Estimates, from a fitted model

# ML-estimated formation enthalpy [eV/atom]; ML-estimated mean atomic volume [Å³ per atom]; ML-estimated thermal conductivity [W/mK]; ML-estimated bulk modulus B [GPa]; ML-estimated melting point [K]
HfSO5 [P21/m]: -2.53 13.70 5.5 90 1528
ScCu5: -0.18 13.52 68 123 1283
GaBSc: -0.75 14.00 35.1 123 1702
Ag3AsSe4: -0.11 24.7 0.371 39.3 824
Rb2AsPO6: -2.20 17.01 1.49 27.0 928
TlNa9Se5: -1.11 26.2 1.35 25.9 1115
Hf3Mg2N5: -1.79 11.14 18.7 209 2829
P5C6: 0.25 13.12 59 59 1102